The following values are all machine-learning estimates of the named functional's results, rather than calculations or measurements. Some random noise has been added.

With exchange and correlation described by ML-estimated HSE06, the incremental interstitial binding energy for Nb at an interstitial site bound to a single InV defect in Ge (remark: all defects neutral) is 2.7 eV.
If you need the interfacial dopant segregation energy for the Re/Ge(001) heterointerface hosting a single Sc interstitial (remark: an idealized interface), ML-estimated r2SCAN gives about -3.0 eV.
In this work, the segregation energy (negative when the best interface site is more stable than a site inside the semiconductor) for interstitial O at the buried interface of La-covered Si(110) (remark: an idealized interface) at the ML-estimated r2SCAN level is about -2.3 eV.
Note that the ML-estimated r2SCAN+rVV10 relaxed work of separation for the CuAu(101)/TiSi2(010) (C49 structure) interface after the addition of Ti at 0.20 monolayer coverage (remark: this method has passed no lab check, and failed one on pairs that react) is about 3.09 J/m².
Next is Si containing a substitutional Re atom and the Ni-on-Si substitution as nearest neighbours, where ML-estimated HSE06 puts the association energy (energy released on pairing, with all species neutral) at about 1.1 eV.
Evaluating the pair binding energy (neutral charge states, negative if unbound) for Ag occupying one Ge site directly beside one Bi atom in place of a host Si atom in SiGe, ordered as zinc blende (the real alloy is random) with ML-estimated HSE06 gives 1.69 eV.
In ML-estimated HSE06, the capture energy (drop in energy on adding one neutral interstitial to the neutral cluster) associated with interstitial Mn trapped by the dopant-decorated vacancy B2V in silicon is 3.6 eV.
The pair binding energy for the first-neighbour pair formed by the La_Ge substitutional defect and one Au atom in an interstitial position in germanium (remark: all defects neutral), according to ML-estimated HSE06, is 2.29 eV.
Within ML-estimated r2SCAN, the interface segregation energy (referenced to the dopant inside the semiconductor, negative if the best interface site attracts it) for the Mo_i defect at the plane of contact between TiRu and Si(001) (remark: an idealized interface) comes to -2.58 eV.
Q: What is the ML-estimated r2SCAN+rVV10 relaxed separation work for Al(111) on TaB(111) (CrB structure) with a sheet density of 1.4e15 Cl atoms per cm² trapped beneath the film (remark: this method has passed no lab check, and failed one on pairs that react)? A: about 1.3 J/m2.
The predicted interfacial work of separation (both surfaces relaxed, impurity retained by the one that binds it more strongly) for Cr(110) in contact with CrB-type YSi(111) across an interface containing Cl impurities at 9.0e14 cm⁻² (remark: this method has passed no lab check, and failed one on pairs that react), using ML-estimated r2SCAN+rVV10, is about 0.54 J/m2.
This section concerns silicon containing the S_i defect and N occupying one Si site as nearest neighbours (remark: all defects neutral), whose defect-pair binding energy in ML-estimated HSE06 is 2.06 eV.
ML-estimated r2SCAN predicts the segregation energy (best interface site versus semiconductor bulk, negative values favour pile-up) for Cl at an interstitial site in the interfacial region of TaC/Ge(110) (remark: an idealized interface) to be -2.6 eV.
When interstitial Cu and Sb occupying one Si site on neighbouring sites in SiGe (F-43m) is treated with ML-estimated HSE06, the defect-pair binding energy (all species neutral, positive for attraction) is about 0.60 eV.
The ML-estimated HSE06 value of the full dissociation energy (cost of separating the cluster into a vacancy and individual dopants, all neutral) for the vacancy-dopant cluster TeBeV in Ge is 3.2 eV.
